Approximate values: calculated results with some random noise added.

For La on Al's site next to Mg on Al's site in α-Al2O3 (R-3c) (remark: the host may rearrange around La_Al–Mg_Al(+1)), the double donor level (+/2+) below E_c expected from approximate hybrid DFT (HSE06) is about 7.88 eV.
Based on approximate hybrid DFT (HSE06), the metastable acceptor level (-/0) above E_v for a defect pair of a N substitutional on O and a Li substitutional on Zn in Ga1 In1 O4 Zn1 (P2/m, monoclinic, alloy with ordered site occupancy) is estimated at 0.4 eV.
For the CBO (WSSe relative to ZrSe2) of the WSSe/ZrSe2 vdW heterojunction, approximate r2SCAN+rVV10 with HSE06 band edges yields about 1.71 eV.
Method: approximate DFT (r2SCAN); property: E_seg (relative to bulk InP); structure: interfacial Sn occupying Ga or In lattice sites in the In0.5Ga0.5As/InP(001) heterostructure (1.43×10¹⁴ atoms/cm²); value: about -0.2 eV.
The predicted metastable donor level (0/+) above E_v for a defect pair of an O monovacancy and a Ba substitutional on Hf in monoclinic HfO2, using approximate PBE0, is about 1.09 eV.
Note on B in place of Al or Ga at the interface of Al0.5Ga0.5As on GaAs(001) (1.56×10¹⁴ per cm²): shift in band alignment of Al0.5Ga0.5As with respect to GaAs with approximate hybrid DFT (HSE06) is about 0.01 eV.
Modelling Y on Hf's site next to interstitial Cu in monoclinic HfO2 (P21/c) with approximate DFT (r2SCAN), one finds that the E_bind (Y_Hf (q = -1) + Cu_i (q = +2) → (Y_Hf-Cu_i) (q = +1), energy cost of separating the pair) is 0.46 eV.
Method: approximate hybrid DFT (HSE06); property: E_mig within the (0 0 1) plane; structure: migration of the Zr interstitial in F1 O1 Y1 (R-3m, rhombohedral, rhombohedral, charge state +2, unpaired electrons: 2) (remark: In r2SCAN the search met a form with two or more host atoms on other elements' sites, 4.4 eV under the path's top; If the spin changes on the way, to 0 unpaired electrons, the barrier in r2SCAN could be as low as 4.44 eV; If the spin changes on the way, to 0 unpaired electrons, the barrier in HSE06 could be as low as 4.43 eV); value: 4.6 eV.
Property: ideal work of separation with unrelaxed surfaces; system: the largely disordered Be3Pd–a-HfO2 interface, with 7 interfacial O atoms per nm² (remark: a learned potential made the glass); approximate DFT (r2SCAN) value: 4.0 J/m^2.
At the approximate HSE06 with spin–orbit coupling level, the VBO (InSb relative to In0.6875Ga0.3125Sb) for the junction between InSb and InxGa1−xSb (x = 0.6875), coherently strained to (001)-oriented InSb (remark: a layer has next to no gap) is about -0.07 eV.
Using approximate r2SCAN+rVV10 with HSE06 band edges, we find that the Φ_Bp for WC (10-10) [P-6m2]/Ge (100) [Fd-3m] (remark: this method failed a lab check: a barrier's change between two metals on one substrate) is about -0.04 eV.
What does approximate HSE06 with spin–orbit coupling give for the CBO (ZnTe relative to Zn0.125Cd0.5625Mg0.3125Se) of the junction between Zn0.125Cd0.5625Mg0.3125Se and ZnTe, coherently strained to (001)-oriented ZnTe? 1.34 eV.
This section concerns vacancy-assisted diffusion of substitutional vanadium on Co sites in Co1 Si2 (Fm-3m, cubic, fluorite-type) (remark: The search reached its limit of time before it had tried every likely hop, so a lower path is likelier than usual), whose migration barrier for 3D diffusion in approximate DFT (r2SCAN) is 3.04 eV.
Approximate DFT (r2SCAN) predicts the migration energy along [0 1 0] for Sb migration by the interstitial mechanism in Al2O3 (C2/m, θ-phase, charge -1) to be 0.27 eV.
For a system consisting of a Ta2Ni/Si (111) stack (remark: this method failed its lab check), the approximate r2SCAN with HSE06 band edges Φ_Bn is 0.77 eV.
For a system consisting of H at an interstitial site in wurtzite GaN, the approximate hybrid DFT (HSE06) metastable acceptor level (-/0) below E_c is about 0.9 eV.
For the change in the band offsets of Si0.75Ge0.25 relative to Si for C in place of Ge or Si at the interface of Si0.75Ge0.25 on Si(110) (1.19×10¹⁴ per cm²) (remark: the alloy is an ordered stand-in), the approximate DFT (r2SCAN) value is -0.02 eV.
For reference, the approximate hybrid DFT (HSE06) E_bind (E_F = E_v + E_g/2, energy cost of separating the pair) for a defect pair of a Ti substitutional on Si and a C substitutional on Si in β-Si3N4 is about 0.70 eV.
